Surrogate-model predictions (not simulated directly):

| Crystal | Symmetry | Method | Result |
|---|---|---|---|
| GaPSe | R3m | ML-r2SCAN+D4 | formation energy -0.40 eV atom⁻¹ |
| TiVB4 | Pbam | ML-DFT (r2SCAN) | Drude plasma frequency 3.26 eV |